# ML estimates for materials that may not exist (not calculations)

Calculations on TiGe2S2Se2 in C2/m with ML-r²SCAN shifted to the HSE06 gap + SOC yield a birefringence at 589 nm of 0.75.
Calculations on CsAgLi2S2 in C2/m with ML-r²SCAN+rVV10 shifted to the HSE06 gap yield a birefringence at 589 nm of 0.097.